Estimates for ideal, clean interfaces

{"formula": "film of Ba3SnO(100) [Pm-3m] on Rh2P(110) [Fm-3m]", "xc": "ML-predicted r2SCAN+rVV10", "work of separation [J/m²]": 1.99}
{"formula": "Sr(111)/GaN(10−10) (wurtzite structure)", "xc": "ML-predicted r2SCAN+rVV10", "remark": "this method failed its lab check", "work of separation [J/m²]": 1.72}
{"formula": "film of LaRu2(100) [Fd-3m] on Er(10-10) [P63/mmc]", "xc": "ML-predicted r2SCAN+rVV10", "work of separation [J/m²]": 3.41}
{"formula": "film of Na3Sb(0001) [P63/mmc] on Te2O5(001) [P21]", "xc": "ML-predicted r2SCAN+rVV10", "work of separation [J/m²]": 1.57}
{"formula": "P63/mmc CaIn2P2(0001) on F-43m BeS(111)B", "xc": "ML-predicted r2SCAN+rVV10", "work of separation [J/m²]": 0.87}
{"formula": "film of PbTi3O7(101) [P21/m] on YCuS2(001) [Pnma]", "xc": "ML-predicted r2SCAN+rVV10", "work of separation [J/m²]": 0.52}
{"formula": "film of ScPtSb(100) [F-43m] on Cu2HgSiTe4(001) [I-42m]", "xc": "ML-predicted r2SCAN+rVV10", "work of separation [J/m²]": 1.29}
{"formula": "film of Ca(100) [Fm-3m] on Zr3Te(100) [I-4]", "xc": "ML-predicted r2SCAN+rVV10", "work of separation [J/m²]": 1.7}